Neural-network predictions for real and hypothetical materials (not first-principles results).

Compound & Symmetry & Functional & Remark & Highest-frequency Γ mode without LO–TO splitting [cm-1] \\
\hline
Ga4CO4 & Cmc21 & ML-r2SCAN & without LO-TO splitting & 870 \\